rhombohedral Al4C3 (0001) covered by hexagonal CdSe (10-10) by ML-r²SCAN+rVV10 (remark: this method failed a lab check) → work per unit area to separate the interface into two free surfaces 0.5 J/m^2